ML-r²SCAN gives AlIn2Ni2PdTi3 [Amm2] a plasma frequency of 1.74 eV.

ML-HSE06 + spin-orbit coupling predicts that In0.375Al0.1875Ga0.4375As/InxAl1−xP (x = 0.125), strained to GaAs (001) (remark: this method failed a lab check) has an electron barrier from the first layer into the second of -0.08 eV.

ML-r²SCAN gives a (112)-oriented surface of magnesium nickel germanide Mg3Ni4Ge4 [Immm] a work function of 4.31 eV.

ML-r²SCAN predicts that the HfSi/GaN (10-10) contact has an interface energy of 0.95 J/m².

ML-r²SCAN gives the ScB12/Si (001) contact, with As segregation an interface energy of 1.35 J/m².

ML-r²SCAN predicts that the yttrium copper oxide Y5Cu3O9 [Pmmm] has a mean lattice thermal conductivity with one isotope of each element at 300 K by the Boltzmann equation in r2SCAN of 5.9 W/(m K).

an ML model of a learned potential gives amorphous Mg57Al22Ta21 oxide a density of 4.62 g/cm³.

ML-GGA-PBEsol gives the Ta-Ti-Sn-Au compound TaTi36Sn7Au32 [P-3m1] a shear modulus of 45.0 GPa.

an ML model of a learned potential predicts that amorphous Te-Ge (44 at.% Ge, balance Te) has a density of 5.47 g/cm³.

ML-r²SCAN on a learned potential's paths gives Bi_i migration in Fr-Pb-Bi compound FrPbBi [Imm2] (path: the easiest) a migration barrier of 0.22 eV.

ML-HSE06 + spin-orbit coupling gives AlAs1−xPx (x = 0.125)/HgxZn1−xSe (x = 0.125), strained to GaAs (001) (remark: this method failed a lab check) an electron barrier from the first layer into the second of -0.36 eV.

ML-r²SCAN predicts that amorphous Ca51Si41Al8 oxide (remark: a learned potential made the glass) has a formation energy of -3.20 eV/atom.